Estimates, from a fitted model

# ML-estimated band gap energy [eV]; ML-estimated highest phonon frequency [cm⁻¹]; ML-estimated dielectric constant; ML-estimated thermal conductivity [W/(m K)]
CsGdZnO0.24Te2.76 (Cmcm), 2.16, 259, 12.5, 0.71
P2RbS7Sm (P21/c), 2.86, 588, 9.7, 0.8
Cs3As2Cl9 (P-3m1), 3.09, 332, 10.3, 0.48
SSbIr0.25Rh0.75, 1.02, 359, 21.7, 7.7
NaY(TeO3)2, 3.88, 766, 10.8, 1.4
YbMg4B3O10, 3.87, 1280, 9.3, 5.5
Co0.25Cd0.75TeO3, 3.30, 729, 13.4, 1.2
Na2GeTeSe2, 1.78, 300, 11.0, 0.64
Cs2NaGaCl6, 5.31, 311, 6.7, 0.8
BiSBr0.94Cl0.06, 1.91, 294, 45.4, 0.75
Sn3N2.4As1.6, 0.72, 632, 22.5, 7.2
CdScIO2, 3.23, 602, 15.5, 2.4
CuCd2C4Cl2S4 (Fdd2), 2.65, 1262, 6.9, 1.3
Ti0.05Ge0.95O2, 4.53, 945, 10.3, 13
I3C, 2.44, 823, 5.4, 1.4
Mn0.9O0.1Cl2, 3.42, 387, 6.1, 2.2
Li4Zn(SiS3)2, 3.91, 581, 7.9, 2.3
Co2As3Br (C2/c), 0.62, 318, 20.6, 3.5
Ba2MgC2O7, 6.03, 1417, 8.5, 2.2
Al0.95B0.05PO4, 8.40, 1233, 4.59, 3.7
ZnTl2SnS4, 1.88, 359, 23.8, 0.67
B0.26Ga0.74N, 4.01, 939, 10.1, 20
BrP5Sn2O15, 5.06, 1239, 8.9, 2.1
Ag0.188Cd0.75Cu0.012In2.1Te4, 0.88, 187, 12.9, 1.0
Ba0.81Ca0.19TiO3, 3.37, 694, 348, 2.9
C14.4N1.6H12O2, 2.42, 3258, 3.86, 3.1
CoBr1.98Cl0.02 (R-3m), 3.71, 267, 5.6, 2.5
Mg2Pt0.3Zn0.7N2, 1.97, 694, 13.9, 4.6
Sc0.14Fe1.86S3, 0.58, 427, 21.3, 3.9
CuInS0.12Se1.88, 0.99, 271, 12.3, 3.2
SrMg2P2 (P-3m1), 2.09, 318, 12.6, 6.8
LuSiBiO5, 3.84, 986, 23.1, 2.1